# ML estimates for possibly hypothetical materials (not calculations)

Crystal	Method	Remark	Electron injection barrier [eV]
monolayer Bi₂Te₃ supported on Pb(100)	ML-r2SCAN+rVV10 with HSE06 band edges	this method failed a lab check	-0.73
monolayer HfS₂ supported on Al(100)	ML-r2SCAN+rVV10 with HSE06 band edges	this method failed a lab check	0.31
monolayer HfS2 on Zr(0001)	ML-r2SCAN+rVV10 with HSE06 band edges	this method failed a lab check	0.45
monolayer Bi₂Te₃ supported on Sn(101)	ML-r2SCAN+rVV10 with HSE06 band edges	this method failed a lab check	-0.65
monolayer PbI₂ supported on Sb(01-12)	ML-r2SCAN+rVV10 with HSE06 band edges	this method failed a lab check	-0.01
monolayer Bi₂Te₃ supported on PdTe₂	ML-r2SCAN+rVV10 with HSE06 band edges	this method failed a lab check	-0.37
monolayer TiS3 on Cu3Au(111)	ML-r2SCAN+rVV10 with HSE06 band edges	this method failed a lab check	0.19
monolayer PdSe₂ supported on NiTe₂	ML-r2SCAN+rVV10 with HSE06 band edges	this method failed a lab check	0.92
monolayer BiOCl on Fe(110)	ML-r2SCAN+rVV10 with HSE06 band edges	this method failed a lab check	-0.40
monolayer phosphorene on ZrTe2	ML-r2SCAN+rVV10 with HSE06 band edges	this method failed a lab check	1.08
monolayer WSSe (S side down) supported on Mg(10-10)	ML-r2SCAN+rVV10 with HSE06 band edges	this method failed a lab check	0.30
monolayer ZrNCl supported on TiTe₂	ML-r2SCAN+rVV10 with HSE06 band edges	this method failed a lab check	0.38
monolayer GaTe supported on Zn(10-10)	ML-r2SCAN+rVV10 with HSE06 band edges	this method failed a lab check	0.70
monolayer h-BN on In(001)	ML-r2SCAN+rVV10 with HSE06 band edges	this method failed a lab check	2.61
monolayer ZrNCl on TaS2	ML-r2SCAN+rVV10 with HSE06 band edges	this method failed a lab check	1.51
monolayer WSSe (Se side down) supported on Ru(10-10)	ML-r2SCAN+rVV10 with HSE06 band edges	this method failed a lab check	1.00